Surrogate-model predictions

formula & functional & remark & W$_{sep}$ [J/m2] \\
\hline
In (101)/Si-terminated Mo$_{5}$Si$_{3}$ (110) (W5Si3 structure) interface & ML-predicted r2SCAN+rVV10 & this method has passed no lab check, and failed one on pairs that react & 1.47 \\
Immm V$_{3}$B$_{4}$ (001) grown on Ibam SiSe$_{2}$ (010) & ML-predicted r2SCAN+rVV10 & this method failed a lab check: work of separation & 2.5 \\